These calculated values have been blurred a little, so none is exact

Crystal; Space group; Case; Functional; Remark; Result
α-quartz SiO2; -; complex of a Mg dopant on a Si site and a N dopant on an O site; approximate hybrid DFT (HSE06); Mg_Si–N_O can rearrange into a lower defect; binding energy (positive if they attract) (Fermi level at mid-gap) 0.13 eV
beta-Ga2O3; C2/m, no. 12; complex of a C dopant on an O site and an In dopant on a Ga site; approximate hybrid DFT (HSE06); -; binding energy (positive if they attract) (C_O(0) + In_Ga(0) → C_O–In_Ga(0)) -0.29 eV
polar orthorhombic HfO2; Pca21, no. 29; complex of a Ta dopant on a Hf site and an Y dopant on a Hf site; approximate hybrid DFT (HSE06); -; binding energy (positive if they attract) (Ta_Hf(0) + Y_Hf(-1) → Ta_Hf–Y_Hf(-1)) -0.05 eV
4H-SiC; P63mc; B on Si's site next to B on Si's site; approximate hybrid DFT (HSE06); -; binding energy (positive if they attract) (B_Si(-1) + B_Si(0) → B_Si–B_Si(-1)) 0.35 eV